Surrogate-model predictions for known or invented materials.

[ML-HSE06] Na12Hg2I3Br9Cl4 in Fm-3m, #225: predicted bandgap energy = 2.74 eV
[ML-HSE06] Ca6PoSe2I6 in R-3m, #166: predicted bandgap energy = 3.03 eV
[ML-HSE06] C8F8 in I41/a: predicted bandgap energy = 5.58 eV
[ML-HSE06] Mg2HfSn2S8 in C2/m, #12: predicted bandgap energy = 1.76 eV
[ML-HSE06] SnTeO3 in P-1, #2: predicted bandgap energy = 2.52 eV
[ML-HSE06] Rb3LiAg4S4 in P4/nmm: predicted bandgap energy = 1.78 eV
[ML-HSE06] Na2MgGaSe4 in I-4, #82: predicted bandgap energy = 0.25 eV
[ML-HSE06] Pb8ZrTi7S32 in Fmm2, #42: predicted bandgap energy = 1.14 eV
[ML-HSE06] ScAl4GaS2I10 in Aem2, #39: predicted bandgap energy = 3.03 eV
[ML-HSE06] Ti3MoN4 in P-1: predicted bandgap energy = 0.00 eV
[ML-HSE06] CuNdSbTeSe2 in R3m, #160 (remark: 4f levels left out): predicted bandgap energy = 0.27 eV
[ML-DD-r²SCANH with spin-orbit coupling] CuGaSi2Bi4 in I-42m: predicted bandgap energy = 0.06 eV
[ML-HSE06] Si3Bi2I12 in P-4c2, #116: predicted bandgap energy = 2.47 eV
[ML-HSE06] Co4Tl2Te5 in I41/amd: predicted bandgap energy = 0.04 eV
[ML-HSE06] SnInF2 in R3m, #160: predicted bandgap energy = 0.05 eV
[ML-HSE06] Ge5Sn in P-6, #174: predicted bandgap energy = 0.04 eV
[ML-HSE06] RbTaO3 in P4mm, #99: predicted bandgap energy = 3.47 eV
[ML-HSE06] Rb3Sc3ThSe8 in R-3m, #166: predicted bandgap energy = 2.42 eV
[ML-G0W0 with spin-orbit coupling] RuI2 in P-3m1, #164: predicted bandgap energy = 1.71 eV
[ML-HSE06] Zn2TeSe in Pna21, #33: predicted bandgap energy = 2.34 eV
[ML-HSE06] Zr21C6O in Pnnm, #58: predicted bandgap energy = 0.00 eV
[ML-HSE06] In6Ga6Sn5Pt6 in Pm, #6: predicted bandgap energy = 0.00 eV
[ML-DD-r²SCANH with spin-orbit coupling] Zn2InTaO6 in R3, #146: predicted bandgap energy = 5.36 eV
[ML-HSE06] KY5Te8 in F-43m, #216: predicted bandgap energy = 2.11 eV